Estimated by a model fitted to DFT

According to ML-predicted HSE06, interstitial Mn next to interstitial N in monoclinic ZrO2 (remark: shallow levels aren't counted) has a ε(+4/+3) above the valence band maximum of 1.52 eV.
At the surrogate HSE06 level, a complex of H at an interstitial site and Mo on the Zn sublattice at nearest-neighbour separation in wurtzite ZnO (remark: shallow levels aren't counted) shows a transition level above valence band (+2/+1) of 2.13 eV.
According to estimated HSE06, substitutional tungsten on the aluminum sublattice beside an As_N substitution in wurtzite AlN (remark: shallow levels aren't counted) has a position of the +2/+1 level above the VBM of 2.48 eV.
According to estimated HSE06, Pt_int with charge +1 in β-Si3N4 has a migration enthalpy of 0.48 eV.
According to surrogate HSE06, the nearest-neighbour configuration of one O atom in place of a host As atom and substitutional La on the In site in CuAu-I ordered InGaAs2 (P-4m2) (an ordered alloy) has a charge-neutral pair binding energy of 0.71 eV.
According to ML-estimated HSE06, an extra, interstitial hydrogen atom next to a Ni_i interstitial in rock-salt MgO has a reaction energy gain for H_i(+1) + Ni_i(+1) → H_i–Ni_i(+2) of -0.21 eV.
At the surrogate HSE06 level, a nearest-neighbor pair of C in place of one O atom and substitutional As on the Zr sublattice in HfZrO4 (Pc) (an ordered alloy) shows a fixed-charge binding energy (q = -1) of 2.32 eV.
According to surrogate HSE06, substitutional Ag on the Hf site and B at a site normally held by Hf side by side in monoclinic HfO2 (P21/c) (remark: shallow levels aren't counted) has a thermodynamic -1/-2 level above the valence band of 1.37 eV.
At the surrogate HSE06 level, the 1NN complex of substitutional Be on the Si site with La at a site normally held by Si in zircon-type HfSiO4 (remark: shallow levels aren't counted) shows a ε(0/-1) referenced to the valence band edge of 1.83 eV.
According to ML-estimated HSE06, a vacancy of O next to interstitial K in α-quartz SiO2 has a complex binding energy for total charge 0 of 1.57 eV.
According to ML-estimated HSE06, a single Bi atom replacing Si and Cl substituting for C side by side in 4H-SiC (P63mc) has a binding energy (positive if they attract) (between neutral defects) of 1.94 eV.
At the ML-r2SCAN level, the Ta interstitial in charge state 0 in α-Al2O3 shows an energy barrier for diffusion (excluding formation) of 2.11 eV.
According to estimated HSE06, the C-on-N substitution immediately neighbouring the Ga-on-N substitution in bulk hexagonal BN (remark: shallow levels aren't counted) has a ε(+1/0) referenced to the valence band edge of 2.11 eV.
According to surrogate HSE06, substitutional Ti on the Ge sublattice paired with a Ge vacancy in diamond-cubic Ge (Fd-3m) has a Fermi-level-dependent binding energy at the conduction band's bottom of 0.75 eV.
At the estimated HSE06 level, substitutional K on the Ga site paired with interstitial H at nearest-neighbour distance in alpha-GaN shows a fixed-charge binding energy for K_Ga(0) + H_i(+1) → K_Ga–H_i(+1) of 1.43 eV.
According to surrogate HSE06, F replacing an O atom next to Te in place of one O atom in rutile SnO2 has a binding energy with pair and constituents neutral of 0.41 eV.
According to ML-HSE06, a complex of a Cu vacancy and a Mn interstitial in cuprite Cu2O has a pair binding energy (v_Cu(-1) + Mn_i(+1) → v_Cu–Mn_i(0)) of 2.22 eV.
At the ML-predicted HSE06 level, a complex of substitutional Ca on the Be site and the Na_Be substitutional defect at nearest-neighbour separation in wurtzite BeO (remark: shallow levels aren't counted) shows a (+1/0) level measured from the valence band maximum of 0.64 eV.
According to ML-predicted HSE06, Cd in interstitial configuration in charge state +2 in Sc2O3 (Ia-3) (bixbyite) has a migration barrier of 1.3 eV.
According to surrogate HSE06, substitutional cadmium on the silicon sublattice paired with palladium substituting for silicon in silicon has a binding energy (positive if they attract) (Cd_Si(0) + Pd_Si(0) → Cd_Si–Pd_Si(0)) of 1.76 eV.
At the ML-predicted HSE06 level, the nearest-neighbour configuration of substitutional Nb on the Al site and substitutional N on the O site in rhombohedral LaAlO3 (R-3c) (remark: shallow levels aren't counted) shows a E(+2/+1) − E_VBM of 1.23 eV.
According to ML-HSE06, a rhenium atom occupying a silicon site next to a Li_i interstitial in zircon, ZrSiO4 has a binding energy (positive if they attract) (between neutral defects) of 1.65 eV.
According to surrogate HSE06, a single Sb atom replacing W directly beside the Ta-on-W substitution in bulk 2H-WS2 has a fixed-charge binding energy for Sb_W(-1) + Ta_W(-1) → Sb_W–Ta_W(-2) of -0.55 eV.
According to ML-estimated r2SCAN, mobile interstitial Br with charge 0 in C (Fd-3m) (diamond-cubic) has a migration barrier of 5.01 eV.
At the ML-HSE06 level, the Sc-on-Y substitution in the first coordination shell of Ta substituting for Y in bixbyite Y2O3 shows a binding energy (positive if they attract) (Sc_Y(0) + Ta_Y(+2) → Sc_Y–Ta_Y(+2)) of 0.21 eV.
According to estimated HSE06, a single Cu interstitial in the first coordination shell of Si substituting for Ga in β-Ga2O3 has a binding energy (positive if they attract) (Si_Ga(+1) + Cu_i(-1) → Si_Ga–Cu_i(0)) of 0.66 eV.
According to estimated HSE06, the Si-on-Ge substitution and Sn at a site normally held by Ge on neighbouring sites in quartz-type GeO2 has a charge-conserving binding energy for Si_Ge(0) + Sn_Ge(+1) → Si_Ge–Sn_Ge(+1) of 0.21 eV.
According to ML-estimated HSE06, the Zr-on-In substitution next to an extra Na atom between lattice sites in zinc-blende InP has a binding energy of the +2 complex of -0.32 eV.